Estimated by a model fitted to DFT

| formula | system | functional | remark | transition level above valence band (+3/+2) [eV] |
|---|---|---|---|---|
| theta-alumina | complex formed by F replacing O and Mn at an interstitial site | surrogate HSE06 | shallow levels aren't counted | 2.17 |